Estimates for ideal, clean interfaces

When R-3 MgPSe3(0001) on 6H SiC(0001)B is calculated with surrogate r2SCAN+rVV10, the work of separation is 0.68 J/m².
We ran surrogate r2SCAN+rVV10 on Pnma PtSi(100) on P-6m2 WC(10-10) and found that its work of separation is 2.98 J/m².
When orthorhombic ScGe2(001) covered by tetragonal FePt(101) is calculated with surrogate r2SCAN+rVV10, the work of separation is 2.89 J/m².
When orthorhombic SrCaGe(001) covered by tetragonal HfH2(112) is calculated with surrogate r2SCAN+rVV10 (remark: this method failed a lab check: work of separation), the work of separation is 1.54 J/m².
We ran surrogate r2SCAN+rVV10 on tetragonal SnF4(001) covered by α-GaGeTe(0001) and found that its work of separation is 0.21 J/m².
When hcp Lu(10-11) covered by orthorhombic Y4C5(100) is calculated with surrogate r2SCAN+rVV10, the work of separation is 2.29 J/m².
When rock-salt KF(100) covered by fcc Pt(100) is calculated with surrogate r2SCAN+rVV10 (remark: this method failed a lab check: work of separation), the work of separation is 0.4 J/m².
We ran surrogate r2SCAN+rVV10 on orthorhombic PtF4(010) covered by tetragonal MoO2(100) (remark: this method failed a lab check: work of separation) and found that its work of separation is 0.78 J/m².
We ran surrogate r2SCAN+rVV10 on Ag(001) in contact with V2O5(001) (remark: this method failed a lab check: a work of adhesion's change between two substrates) and found that its work of separation is 0.85 J/m².
We ran surrogate r2SCAN+rVV10 on I4/m Nb4N5(100) on Pmn21 Te2SO7(010) (remark: this method failed a lab check: work of separation) and found that its work of separation is 1.14 J/m².
We ran surrogate r2SCAN+rVV10 on rhombohedral RbTmS2(10-14) covered by monoclinic Ta2O5(100) and found that its work of separation is 0.7 J/m².
When Na(110) in contact with BaWO4(001) is calculated with surrogate r2SCAN+rVV10 (remark: this method failed a lab check: a work of adhesion's change between two substrates), the work of separation is 0.47 J/m².
When Tl(0001) in contact with CoSi(110) is calculated with surrogate r2SCAN+rVV10 (remark: this method has passed no lab check, and failed one on pairs that react), the work of separation is 1.31 J/m².
When tetragonal Ni2B(101) covered by L21 Co2MnAl(111) is calculated with surrogate r2SCAN+rVV10, the work of separation is 4.57 J/m².
When CsCl-type HoHg(100) covered by orthorhombic NbB(010) is calculated with surrogate r2SCAN+rVV10, the work of separation is 3.49 J/m².
When cubic V3Sb(111) covered by tetragonal TaAs(101) is calculated with surrogate r2SCAN+rVV10, the work of separation is 3.78 J/m².